Estimates, from a fitted model

For each compound: ML-estimated workfunction [eV]; ML-estimated heat conductivity [W/(cm K)]; ML-estimated incompressibility [gigapascals]; ML-estimated volume per atom [Å³]
Te4Bi0.8Sb1.2Pb = 5.08, 0.009, 39.7, 32.6
AsCu3S7 = 5.60, 0.019, 48.9, 19.55
ScGa6 = 4.19, 0.30, 71, 18.01
Ti9Zn2Ni20P9 = 4.49, 0.046, 185, 12.11
Ir0.98Co0.02 = 5.56, 1.3, 353, 14.12
K2CCl6 = 5.11, 0.0074, 11.5, 25.8
Zn1.55Sn0.45N2 = 4.70, 0.22, 147, 12.31
Ag0.81Ge0.19 (space group P63/mmc, hexagonal) = 4.40, 0.45, 94, 16.92
B4Si3S12 = 5.20, 0.055, 16.6, 22.2
Sn0.7Pb0.3 = 4.25, 0.24, 46.1, 29.3
KSmMg4CdSe7 = 4.64, 0.014, 41.0, 26.7
CoN2Pd = 4.93, 0.44, 204, 10.55
TlBi0.2Sb0.8Te2 (space group R-3m, rhombohedral) = 4.75, 0.0075, 35.1, 32.9
TmS4 = 4.83, 0.027, 38.0, 22.0
CsFe2P2 = 1.55, 0.043, 48.5, 21.1
Ru0.98Ir0.02S1.96 = 4.99, 0.18, 194, 14.59
Pr2Sn9 = 4.10, 0.20, 54, 27.0
CdPd5S = 4.84, 0.29, 143, 15.63
Ca2C = 2.45, 0.058, 51, 22.7
Sb0.95P0.05 = 4.61, 0.11, 40.4, 29.8
FeAgSeF = 4.84, 0.017, 62, 16.63
La0.9Gd0.1B5.86 = 2.82, 0.69, 171, 10.33
Yb2C = 2.49, 0.042, 58, 21.8
ErGa6 = 4.06, 0.21, 72, 18.94